tetragonal Ge4 Sr1 Te4 Zr3 (space group P4mm) by ML-r2SCAN+rVV10 -> compression modulus 56 GPa
NaGdTi16C14O48 (space group Fmmm) by ML-r2SCAN+U+rVV10 -> compression modulus 118 GPa
tetragonal Cu3 In1 Pd4 (space group P4/mmm) by ML-r2SCAN -> compression modulus 164 GPa
rhombohedral Ge1 In1 Te3 (space group R-3) by ML-r2SCAN -> compression modulus 18 GPa
tetragonal Ga2 Mg1 N4 Zr1 (space group P42/n) by ML-r2SCAN+rVV10 -> compression modulus 147 GPa
trigonal Cu4 Sb1 Se11 Y7 (space group P3m1) by ML-r2SCAN+rVV10 -> compression modulus 68 GPa
Ca2La2Al3Bi3S12O2 (space group P21) by ML-r2SCAN+rVV10 -> compression modulus 52 GPa
cubic Be1 Se4 Zn3 (space group P-43m) by ML-r2SCAN+rVV10 -> compression modulus 70 GPa
hexagonal As1 Co1 Ru1 Si1 (space group P63/mmc) by ML-r2SCAN -> compression modulus 202 GPa
orthorhombic H4 O5 Zn3 (space group Pnma) by ML-r2SCAN+U -> compression modulus 78 GPa
rhombohedral Cu9 Fe9 Mg1 Y1 Zr4 (space group R-3m) by ML-r2SCAN -> compression modulus 127 GPa
FeOCl-type ZrNBr by ML-r2SCAN+rVV10 -> compression modulus 45 GPa